Estimates, from a fitted model

Columns: ML-estimated second-order elastic constant C12 [GPa]; ML-estimated volume per atom [Å³ per atom]; ML-estimated modulus of elasticity [GPa]; ML-estimated bulk modulus [GPa]; ML-estimated characteristic Debye temperature [K]
Mg0.15Al0.85 47, 17.8, 77, 67, 436
LiSmBr4 (I41/a) 17, 28, 27.7, 25.2, 169
Lu2Ge2S7 29, 23, 66, 52, 257
RbNaSO4 26, 14.9, 46.6, 35.1, 343
Sr9CoN7 44, 21, 71, 63, 290
AlS 31, 21, 53, 31.9, 323
CaAgAuF6 36, 14.9, 43.5, 47.5, 224
TiGe 90, 16.1, 196, 135, 473